Surrogate-model predictions

One Cu atom in place of a host Y atom adjacent to Y occupying one O site in bixbyite Y2O3 was studied in ML-predicted HSE06, where its binding energy evaluated at the conduction band's bottom equals 1.44 eV.
Within ML-HSE06, the F_O-Ge_Zn pair in wurtzite ZnO is found to have a binding energy (positive if they attract) (F_O(+1) + Ge_Zn(0) → F_O–Ge_Zn(+1)) of 0.48 eV.
Within surrogate HSE06, a nearest-neighbor pair of a F_i interstitial and Ta on the Zr site in Hf0.5Zr0.5O2 in hafnia's polar orthorhombic form, with Hf and Zr in alternate (001) planes (remark: shallow levels aren't counted) is found to have a thermodynamic +1/0 level above the valence band of 0.99 eV.
Within ML-HSE06, substitutional Ca on the Be site next to the V_Be defect in wurtzite BeO (P63mc) is found to have a binding energy of the pair in charge state -2 of 0.75 eV.
Within ML-estimated HSE06, a Sr atom occupying a Si site next to Ta in place of one Si atom in orthorhombic Si2N2O is found to have a binding energy of the pair in charge state -1 of 1.78 eV.
A substitutional Se dopant adjacent to a vanadium interstitial in Si was studied in ML-estimated DFT-HSE06, where its binding energy (positive if they attract) (Se_Si(0) + vanadium_i(0) → Se_Si–vanadium_i(0)) equals 1.23 eV.
The Hf-on-La substitution paired with the Na-on-La substitution at nearest-neighbour distance in A-type La2O3 was studied in ML-predicted HSE06, where its binding energy of the neutral pair equals 4.12 eV.
The nearest-neighbour configuration of one Mg atom in place of a host Zr atom and one Mn atom in an interstitial position in monoclinic ZrO2 was studied in estimated HSE06, where its defect-pair binding energy for Mg_Zr(0) + Mn_i(+3) → Mg_Zr–Mn_i(+3) equals 1.62 eV.